Machine-learning estimates, not calculations

With ML-predicted r²SCAN+rVV10, we obtain for monoclinic TaON(100) deposited on hexagonal AlN(10-10) an ideal work of separation of 2.13 J/m².

With ML-predicted r²SCAN+rVV10, we obtain for orthorhombic YF3(010) deposited on cubic SrTiO3(110) an ideal work of separation of 1.43 J/m².